amorphous SiO2/HfO2 with an oxide layer of 75% Li and 25% Nd by ML-r2SCAN (remark: a learned potential made the glass; this method failed a lab check; the HfO2 is largely crystalline) → threshold voltage shift ΔV_th -0.797 V